Rough figures, taken from calculations and perturbed at random

InGaZnO4 (P2/m), W on In's site next to a vacancy of Ga, an ordered alloy | approximate HSE06 (remark: W_In–v_Ga(0) can rearrange into a lower defect; W_In–v_Ga can rearrange into a lower defect) | ε(0/-1) above the valence band maximum: 2.55 eV
monoclinic HfO2, single Ca atom replacing Hf and a single Mg atom replacing Hf on neighbouring sites | approximate HSE06 (remark: the host may rearrange around Ca_Hf–Mg_Hf(0); the host may rearrange around Ca_Hf(0)) | binding energy (positive if they attract) (Ca_Hf(0) + Mg_Hf(0) → Ca_Hf–Mg_Hf(0)): 1.02 eV
HfZrO4 (Pc), N-on-O substitution with the Mg_Hf substitutional defect as its nearest neighbour, an ordered alloy | approximate HSE06 | +3/+2 level relative to the VBM: 0.97 eV
Al2O3 (R-3c), interstitial Mn [+3], corundum, unpaired electrons: 2 | approximate r2SCAN (remark: If the spin changes on the way, to 4 unpaired electrons, the barrier in r2SCAN could be as low as 2.45 eV; In HSE06 the form with 4 unpaired electrons is 0.11 eV lower, and its own barrier is 2.27 eV) | kinetic barrier to long-range diffusion (in all three dimensions): 3.87 eV
cubic Y2O3 (Ia-3), Zr_Y substitutional defect and Zr occupying one Y site side by side | approximate HSE06 | neutral binding energy: -0.14 eV
silicon, O atom at an interstitial site in charge state 0 | approximate r2SCAN (remark: At the highest saddle the closed shell isn't the lowest electronic state) | migration barrier (in all three dimensions): 2.65 eV
4H-silicon carbide, substitutional vanadium impurity at the silicon site neighboring a silicon vacancy | approximate hybrid DFT (HSE06) (remark: vanadium_Si–v_Si(+1) can rearrange into a lower defect; vanadium_Si–v_Si can rearrange into a lower defect; v_Si can rearrange into a lower defect) | association energy (p-type limit, EF = Ev, energy cost of separating the pair): -0.25 eV
wurtzite AlN (P63mc), first-neighbour pair formed by Y substituting for Al and the Si_Al substitutional defect | approximate HSE06 | equilibrium binding energy at mid-gap: 0.2 eV
Si3N4, mobile interstitial Sn [+2], β-phase | approximate HSE06 | diffusion barrier (along [0 0 1]): 0.15 eV
monoclinic ZrO2, Mg on Zr's site next to Y on Zr's site | approximate HSE06 | 0/-1 ionization level above the VBM: 0.74 eV
ZB GaAs, As substituting for Ga in the first coordination shell of B on the Ga sublattice | approximate HSE06 | neutral complex dissociation energy: 0.28 eV
rutile TiO2 (P42/mnm), nearest-neighbor pair of substitutional niobium on the titanium sublattice and aluminum in place of one titanium atom | approximate HSE06 (remark: sensitive to the host's soft mode) | charge transition level (0/-1) below the conduction band minimum: 0 eV
bixbyite In2O3 (Ia-3), complex of a Mg_In substitution and W substituting for In | approximate HSE06 | binding energy for E_F pinned at mid-gap: 1.3 eV
wurtzite GaN, Al on Ga's site next to Be on Ga's site | approximate HSE06 | binding energy at E_F = the conduction band's bottom: -0.35 eV
α-quartz SiO2, nearest-neighbour pair of Ge substituting for Si and an extra Li atom between lattice sites | approximate HSE06 | ε(+1/-1) measured down from the conduction band edge: 2.11 eV
wurtzite ZnO (P63mc), complex of Mg substituting for Zn and a V_O vacancy | approximate HSE06 | binding energy of the +2 complex: 0.12 eV
3C-GaP, complex of one H atom in an interstitial position and O at a site normally held by P at nearest-neighbour separation | approximate HSE06 | binding energy in the neutral charge state: 2.37 eV
hafnon, HfSiO4, La_Hf-V_O pair | approximate HSE06 | pair binding energy at total charge -3: -0.16 eV
cubic Sc2O3, nearest-neighbour pair of substitutional Si on the Sc site and the N-on-O substitution | approximate HSE06 (remark: N_O–Si_Sc(+6) may not be converged; the host may rearrange around N_O–Si_Sc(+6)) | stabilization energy of the pair in N_O(+4) + Si_Sc(+1) + h⁺ → N_O–Si_Sc(+6): 1.02 eV
h-BN, Al_B-N_B complex | approximate HSE06 | energy of the +1/0 transition above the valence band top: 2.26 eV
sinoite (Si2N2O), complex of N replacing an O atom and a vacancy on the O site | approximate HSE06 | binding energy (positive if they attract) (Fermi level at the valence band's top): -0.36 eV